Estimated by a model fitted to DFT

At the ML-estimated HSE06 level, a complex of a fluorine substitutional on carbon and interstitial carbon in 4H-silicon carbide (remark: shallow levels aren't counted) shows a transition level above valence band (0/-1) of 2.63 eV.
According to estimated HSE06, a complex of a calcium substitutional on hafnium and an interstitial nickel atom in baddeleyite-type hafnium oxide (remark: shallow levels aren't counted) has a transition level above valence band (-1/-2) of 3.84 eV.
At the surrogate HSE06 level, a complex of a silicon substitutional on lanthanum and an interstitial cobalt atom in A-type lanthanum oxide (remark: shallow levels aren't counted) shows a transition level above valence band (+2/+1) of 3.9 eV.
At the ML-estimated HSE06 level, a complex of a nitrogen substitutional on oxygen and a niobium substitutional on aluminum in corundum (alumina) (remark: shallow levels aren't counted) shows a transition level above valence band (-1/-2) of 7.69 eV.
At the ML-estimated HSE06 level, Cd on Zr's site next to W on Hf's site in HfZrO4 (Pc) (an ordered alloy) (remark: shallow levels aren't counted) shows a transition level above valence band (-3/-5) of 5.25 eV.
At the ML-estimated HSE06 level, Cl on N's site next to Mg on Al's site in wurtzite AlN (P63mc) (remark: shallow levels aren't counted) shows a transition level above valence band (+1/0) of 5.26 eV.
According to surrogate HSE06, a complex of a scandium substitutional on zinc and an interstitial hydrogen atom in wurtzite zinc oxide (P6₃mc) (remark: shallow levels aren't counted) has a transition level above valence band (+2/0) of 2.5 eV.